Estimated by a model fitted to DFT

Formula  Method  Remark  Work of separation per unit area [J m-2]
antiperovskite K₃OI(100) covered by bcc V(100)  ML-predicted r2SCAN+rVV10  this method failed a lab check: work of separation  1.62
monoclinic Sr₂Ru₃O₁₀(10-1) covered by cubic BaNbO₃(100)  ML-predicted r2SCAN+rVV10  -  3.87
cubic LaTe(100) covered by fcc Rh(111)  ML-predicted r2SCAN+rVV10  -  2.67
hexagonal NbSi₂(10-11) covered by orthorhombic CaAg(111)  ML-predicted r2SCAN+rVV10  -  2.01
hexagonal Ru(0001) covered by antiperovskite Ti₃AlN(100)  ML-predicted r2SCAN+rVV10  -  4.5
fcc Ni(100) covered by orthorhombic W₂C(111)  ML-predicted r2SCAN+rVV10  -  4.62
cubic Rb₃AuO(110) covered by zinc-blende AlSb(110)  ML-predicted r2SCAN+rVV10  -  0.31
C2/c BiVO4(11-1) on P63mc GaN(10-10)  ML-predicted r2SCAN+rVV10  -  1.03